formula & space group & case & functional & surface energy [J/m^2] \\
\hline
Sc19Sb12 & P4mm & (001) surface & ML-r²SCAN & 0.7 \\
CeY3N4 & Pm-3m & (100) surface & ML-PBEsol & 1.1 \\
Li2TlAl & F-43m & (311) surface & ML-r²SCAN & 0.6 \\
Hg$_2$O$_2$Pb & R$\bar{3}$m & (0001) slab & ML-r²SCAN & 0.1 \\
Br$_2$C$_3$O$_6$ & R$\bar{3}$c & (02$\bar{2}$1) slab & ML-r²SCAN & 0.1 \\
Mg$_{14}$ScZn & P4/mmm & (103) slab & ML-PBEsol & 0.8 \\
ScInO3 & P63cm & (10-10) surface & ML-r²SCAN & 1.1 \\
MgCdZn2S4 & P-4m2 & (201) surface & ML-r²SCAN & 0.6 \\
AlCaCoH$_2$ & P6$_3$/mmc & (11$\bar{2}$4) slab & ML-r²SCAN & 1.1 \\
LaRu2B2 & I4/mmm & (001) surface & ML-r²SCAN & 1.5 \\
CuGe$_2$RuY & I$\bar{4}$m2 & (101) slab & ML-r²SCAN & 1.4 \\
B$_4$BaNi$_2$Ru$_2$ & P$\bar{4}$ & (130) slab & ML-r²SCAN & 1.5 \\
Mn$_2$Pt$_3$Ru$_2$Sb$_5$Ti$_3$ & Imm2 & (150) slab & ML-PBEsol & 1.5 \\
FeKTe$_2$ & I$\bar{4}$2d & (101) slab & ML-r2SCAN+rVV10 & 0.3 \\
BrLiS$_4$ & I4$_1$/a & (105) slab & ML-r²SCAN & 0.1 \\
AgBaP & P6$_3$/mmc & (11$\bar{2}$3) slab & ML-r²SCAN & 0.7 \\